Surrogate-model predictions

surrogate HSE06 gives the Be_Hf-Fe_i pair in monoclinic HfO2 (P21/c) (remark: shallow levels aren't counted) a position of the +3/+2 level above the VBM of 0.27 eV. ML-predicted HSE06 predicts that interstitial C next to interstitial Cr in silicon (remark: shallow levels aren't counted) has a +1/0 charge-state transition energy above the VBM of 0.25 eV. ML-HSE06 gives the 1NN complex of the In_Si substitutional defect with Cd occupying one C site in 4H-SiC (P63mc) a binding energy (attraction positive) for Cd_C(+2) + In_Si(0) → Cd_C–In_Si(+2) of 1.25 eV. ML-HSE06 gives the Ca_Al-Sn_Al pair in α-Al2O3 a binding energy in the neutral charge state of 5.57 eV.